| formula | symmetry | functional | volume-normalised absorption cross-section of a small spherical particle in water over 700–1350 nm [μm²/μm³] |
|---|---|---|---|
| CaMg₁₂Zn₅ | Immm | ML-r2SCAN | 2.05 |